# Learned estimates of DFT results for possibly hypothetical materials (not simulated directly)

compound  space group  functional  remark  amorphous limit of the lattice thermal conductivity [W m-1 K-1]
Co4 Sn2 Sr1  P4̄m2, No. 115  ML-r2SCAN  probably metallic, and in good metals electrons carry most of the heat  0.677
C6 Co3 Eu2 Ho4  C2/m, No. 12  ML-r2SCAN  probably metallic, and in good metals electrons carry most of the heat  0.782
Ca1 In3 Rh8 Te16  Immm, No. 71  ML-r²SCAN+rVV10  probably metallic, and in good metals electrons carry most of the heat  0.484
Cu1 Ga5 Sn1  P4/mmm, No. 123  ML-r2SCAN  probably metallic, and in good metals electrons carry most of the heat  0.464
Li6 Pd4 Pt1 Sb1 Sr4  I4/mmm, No. 139  ML-r²SCAN+rVV10  probably metallic, and in good metals electrons carry most of the heat  0.553
Au1 Co1 Ge2  Pmc2₁, No. 26  ML-r2SCAN  probably metallic, and in good metals electrons carry most of the heat  0.788
Mn1 Ni1 Sc6  Imm2, No. 44  ML-r2SCAN  probably metallic, and in good metals electrons carry most of the heat  0.821
NaBa2N  R3m  ML-r2SCAN  probably metallic, and in good metals electrons carry most of the heat  0.253
Ni2 Sn1 Y2  P4/mbm, No. 127  ML-r2SCAN  probably metallic, and in good metals electrons carry most of the heat  0.694
Ba24 Mo7 Ni1 O48  P1, No. 1  ML-r2SCAN  -  0.811
Ni3V3P2  R32  ML-r2SCAN  probably metallic, and in good metals electrons carry most of the heat  1.62
CaMg3Cd4Bi8  I4/mmm  ML-r²SCAN+rVV10  probably metallic, and in good metals electrons carry most of the heat  0.334